At the ML-r²SCAN with hybrid band edges level, a Sn0.7Hf0.3O2 gate dielectric on single-layer WSe2 (remark: a learned potential made the glass; this method failed a lab check) shows a conduction band offset ΔEc (positive if lower in WSe2) of -1.21 eV.

At the ML-r²SCAN level, CuMgNiSO6 (space group Ibca, orthorhombic) shows a bulk modulus K of 136 GPa.

According to ML-r²SCAN, Ba2SrCaBe2As4 (space group R3m, rhombohedral) has a Tr(κL)/3 of the isotopically pure material at 300 K (BTE, r2SCAN functional) of 3.10 W/m·K.

At the ML-HSE06 with spin–orbit coupling level, an InAs0.75P0.25/In0.125Al0.875As0.1875Sb0.8125 heterostructure, (001) orientation, at the in-plane lattice constant of InAs (remark: this method failed a lab check) shows a conduction band offset ΔEc (positive if lower in InAs0.75P0.25) of 1.24 eV.

At the ML-r²SCAN level, ScSnNbO6 (space group P4_2nm, tetragonal) shows an estimated Eg of 2.77 eV.

At the ML-RPBE level, the (100) facet of TbMoPb7C4 (space group C2/m, monoclinic) shows a DFT (RPBE) adsorption energy for H* of 0.40 eV.

At the ML-r²SCAN+rVV10 level, the TiC(100)/single-layer WSSe (Se side down) junction shows an ideal work of separation (unrelaxed) of 0.42 J/m^2.

According to ML-r²SCAN+rVV10, amorphous Te72Ag28 oxide (remark: a learned potential made the glass) has a volumetric mass density of 6.08 g/cm3.

At the ML-r²SCAN level, Mg2YNbO6 (space group P21/c) shows an εs of 33.4.

According to ML-HSE06+D3, CsIBr2 (space group P63/mmc) has a formation energy from the elements of -1.05 eV per atom.

According to ML-r²SCAN+rVV10, the (111) surface of La6CBi2 (space group Fm-3m) has a surface energy σ of 0.79 J/m^2.

At the ML model of the study of adsorption in HSE06+D4 (starting from r²SCAN's structures) level, the (010) facet of Ta4In3 (space group C2/m, monoclinic) shows a N* adsorption energy ΔE_ads (hybrid DFT, HSE06+D4) of -2.15 eV.

At the ML-r²SCAN+rVV10 with HSE06 band edges level, Zn(0001) on a fluorite-structured CdF2(110) substrate shows an Ec − EF at the interface of 0.51 eV.

According to ML-r²SCAN, a dilute N solute in Zr (space group P6/mmm) has a solution energy E_sol (elemental solute reference) of -1.72 eV.

According to ML-HSE06, the (10-11) surface of Fe2ScTe3 (space group R3m) (from the bulk band edges) has an ionization energy of 5.31 eV.

According to ML-r²SCAN, an isolated Cu solute atom in Pt (space group Fm-3m, cubic) has a solution energy E_sol (elemental solute reference) of -0.45 eV.

According to ML-HSE06+D3, Ca2ZnTe2Se (space group Cmc2_1, orthorhombic) has a formation energy from the elements of -1.45 eV per atom.

At the ML-r²SCAN+D3 level, a-Te0.69Ga0.17Si0.14 (remark: a learned potential made the glass) shows an estimated band gap Eg excluding band-tail states of 1.13 eV.

At the ML-r²SCAN level, HgGeWO6 (space group P312) shows an electronic contribution to the dielectric constant from r2SCAN of 5.20.

At the ML-HSE06 with spin–orbit coupling level, an In0.4375Al0.375Ga0.1875As/GaP heterostructure, (110) orientation, at the in-plane lattice constant of In0.5625Ga0.4375As (remark: this method failed a lab check) shows a conduction band offset ΔEc (positive if lower in In0.4375Al0.375Ga0.1875As) of -0.09 eV.

At the ML-r²SCAN level, C10H8ClMnN3O2 (space group P-1, triclinic) shows an electron band mass of 6.8 mₑ.

According to ML-r²SCAN and r²SCAN+rVV10, Ba6N2Te3 (space group I4/mmm) has a clamped-ion dielectric permittivity ε(∞) of 6.01.

According to ML-r²SCANh, ZnAl2As2Te (space group Pmn2_1, orthorhombic) (remark: without LO-TO splitting) has a highest-frequency Γ mode without LO–TO splitting of 379 cm^-1.

At the ML-r²SCAN+rVV10 level, a-Zn0.7In0.26Zr0.04O1.17 (remark: a learned potential made the glass) shows a volumetric mass density of 5.99 g/cm3.